Surrogate-model predictions

ML-estimated r2SCAN+rVV10 predicts that the Nb3Au (111)/fcc Co (100) interface has a W_sep of 4.08 J/m².
ML-estimated r2SCAN+rVV10 gives the Sr2Ru3O10 (100)/MoSe2 (0001) interface (remark: this method failed a lab check: work of separation) a W_sep of 0.39 J/m².
ML-estimated r2SCAN+rVV10 predicts that the V3Ge (100)/AuSn (10-11) interface has a W_sep of 2.69 J/m².
ML-estimated r2SCAN+rVV10 gives the Cu3Au (111)/NbB (001) interface a W_sep of 3.51 J/m².